Machine-learning estimates, not calculations

F-43m InP(111)B on F-43m AlAs(111)B by surrogate r2SCAN+rVV10 => ideal work of separation (W$_{sep}$) 1.67 J/m2
Pm-3m LuMg(100) on Cc Ga2Se3(010) by surrogate r2SCAN+rVV10 (remark: this method failed a lab check: work of separation) => ideal work of separation (W$_{sep}$) 2.63 J/m2
Fm-3m Pd(100) on P63/mmc Hf(10-11) by surrogate r2SCAN+rVV10 => ideal work of separation (W$_{sep}$) 5.69 J/m2
TaNi$_{2}$(110) on a VB$_{2}$(10-11) substrate by surrogate r2SCAN+rVV10 => ideal work of separation (W$_{sep}$) 4.24 J/m2
Ir$_{2}$Si(001) on a Rh$_{2}$P(111) substrate by surrogate r2SCAN+rVV10 => ideal work of separation (W$_{sep}$) 2.98 J/m2
Ca$_{4}$Al$_{6}$O$_{13}$(100) on a NaCl(100) substrate by surrogate r2SCAN+rVV10 => ideal work of separation (W$_{sep}$) 0.52 J/m2
CaHI(001) on a PrOCl(001) substrate by surrogate r2SCAN+rVV10 => ideal work of separation (W$_{sep}$) 0.37 J/m2
Pb(001) in contact with MgWO$_{4}$(−111) (wolframite type) by surrogate r2SCAN+rVV10 (remark: this method failed a lab check: a work of adhesion's change between two substrates) => separation work 0.36 J/m2
MoC(10-10) on a LaOF(001) substrate by surrogate r2SCAN+rVV10 (remark: this method failed a lab check: work of separation) => ideal work of separation (W$_{sep}$) 0.8 J/m2
tetragonal MoO$_{2}$(100) on a tetragonal BaTiO$_{3}$(100) substrate by surrogate r2SCAN+rVV10 (remark: this method failed a lab check: work of separation) => ideal work of separation (W$_{sep}$) 1.03 J/m2
InN(0001)A on a BaNiF$_{6}$(11-20) substrate by surrogate r2SCAN+rVV10 => ideal work of separation (W$_{sep}$) 2.28 J/m2
Cs$_{2}$O(0001) on a KInTe$_{2}$(100) substrate by surrogate r2SCAN+rVV10 => ideal work of separation (W$_{sep}$) 0.32 J/m2
I4/mmm TiAl3(101) on Fm-3m RbBr(100) by surrogate r2SCAN+rVV10 (remark: this method failed a lab check: work of separation) => ideal work of separation (W$_{sep}$) 0.36 J/m2
LaB$_{6}$(111) on a BaAl$_{2}$O$_{4}$(0001) substrate by surrogate r2SCAN+rVV10 (remark: this method failed a lab check: work of separation) => ideal work of separation (W$_{sep}$) 1.2 J/m2
Au(001) in contact with Pd$_{2}$Si(10−11) (Fe2P type) by surrogate r2SCAN+rVV10 (remark: this method has passed no lab check, and failed one on pairs that react) => separation work 2.49 J/m2
ZrB$_{2}$(10-11) on a hexagonal BN(0001) substrate by surrogate r2SCAN+rVV10 (remark: this method failed a lab check: work of separation) => ideal work of separation (W$_{sep}$) 0.4 J/m2
Imma BaAg2(112) on P-3m1 HfS2(0001) by surrogate r2SCAN+rVV10 (remark: this method failed a lab check: work of separation) => ideal work of separation (W$_{sep}$) 1.07 J/m2
Si(100) on a Ge(100) substrate by surrogate r2SCAN+rVV10 => ideal work of separation (W$_{sep}$) 2.23 J/m2
Pm-3m RuAl(110) on Ia-3 La2O3(110) by surrogate r2SCAN+rVV10 (remark: this method failed a lab check: work of separation) => ideal work of separation (W$_{sep}$) 1.33 J/m2
PdSi(101) on a TaAs$_{2}$(20-1) substrate by surrogate r2SCAN+rVV10 => ideal work of separation (W$_{sep}$) 1.81 J/m2
LuN(100) on a cubic GaN(110) substrate by surrogate r2SCAN+rVV10 => ideal work of separation (W$_{sep}$) 1.14 J/m2
Ca(111) on Ta-ended Ta2N(10−11) (ε-Fe2N structure) by surrogate r2SCAN+rVV10 (remark: this method has passed no lab check, and failed one on pairs that react) => separation work 2.52 J/m2
I4/mmm Pr2O2Te(103) on Fd-3m Ge(110) by surrogate r2SCAN+rVV10 => ideal work of separation (W$_{sep}$) 0.94 J/m2
R3m NiS(11-20) on Pm-3m ZrRh3(110) by surrogate r2SCAN+rVV10 => ideal work of separation (W$_{sep}$) 2.79 J/m2
Pnnm Pd2B(101) on Pm-3m LaB6(111) by surrogate r2SCAN+rVV10 => ideal work of separation (W$_{sep}$) 2.1 J/m2
CuZn(110) on CoSi(001) (FeSi structure) by surrogate r2SCAN+rVV10 (remark: this method has passed no lab check, and failed one on pairs that react) => separation work 2.99 J/m2
NbAu$_{2}$(10-11) on a SrF$_{2}$(111) substrate by surrogate r2SCAN+rVV10 (remark: this method failed a lab check: work of separation) => ideal work of separation (W$_{sep}$) 0.74 J/m2
V(100) on a BaSb$_{2}$O$_{6}$(11-20) substrate by surrogate r2SCAN+rVV10 (remark: this method failed a lab check: work of separation) => ideal work of separation (W$_{sep}$) 3.94 J/m2
Sn(100) in contact with YB-terminated YB$_{2}$(11−21) (aluminium diboride type) by surrogate r2SCAN+rVV10 (remark: this method has passed no lab check, and failed one on pairs that react) => separation work 1.66 J/m2
PdTe$_{2}$(0001) on a Hf(10-10) substrate by surrogate r2SCAN+rVV10 => ideal work of separation (W$_{sep}$) 2.69 J/m2
Er(10-10) on a VTc(111) substrate by surrogate r2SCAN+rVV10 => ideal work of separation (W$_{sep}$) 3.84 J/m2
Pd(100) on a Pt$_{2}$Si(112) substrate by surrogate r2SCAN+rVV10 => ideal work of separation (W$_{sep}$) 3.7 J/m2